Machine-learning estimates, not calculations

surrogate r2SCAN+rVV10 predicts that Fd-3m LiGa(111) on P63/mmc Ti2AlN(0001) has a work of separation of 2.49 J/m².

surrogate r2SCAN+rVV10 predicts that the TcP$_3$ (100)/CuGaS$_2$ (103) interface has a work of separation of 1.17 J/m².

surrogate r2SCAN+rVV10 gives P-3m1 Sc2C(0001) on Fd-3m CoAl2O4(111) (remark: this method failed a lab check: work of separation) a work of separation of 2.74 J/m².

surrogate r2SCAN+rVV10 predicts that P63/mmc Re(10-10) on P63/mmc MoSe2(0001) (remark: this method failed a lab check: work of separation) has a work of separation of 1.43 J/m².

surrogate r2SCAN+rVV10 gives the LuMg (100)/YPt$_3$ (100) interface a work of separation of 5.05 J/m².

surrogate r2SCAN+rVV10 gives the W$_2$C (010)/A15 W (110) interface a work of separation of 5.87 J/m².

surrogate r2SCAN+rVV10 gives the Bi$_2$GeO$_5$ (100)/MoO$_3$ (100) interface a work of separation of 0.4 J/m².

surrogate r2SCAN+rVV10 predicts that P-3m1 Zr5Te6(11-20) on P4/mbm Nb3Si2(100) has a work of separation of 3.27 J/m².

surrogate r2SCAN+rVV10 gives P63/mmc VP(10-10) on I-4 Cu2ZnGeTe4(001) (remark: this method failed a lab check: work of separation) a work of separation of 1.13 J/m².

surrogate r2SCAN+rVV10 gives the Ga (111)/IrSi (101) interface a work of separation of 2.41 J/m².

surrogate r2SCAN+rVV10 predicts that the cubic CdS (110)/BaZnO$_2$ (01$\bar{1}$2) interface has a work of separation of 1.17 J/m².

surrogate r2SCAN+rVV10 gives P63/mmc Ta4AlC3(0001) on F-43m ZnSe(111)A (remark: this method failed a lab check: work of separation) a work of separation of 2.11 J/m².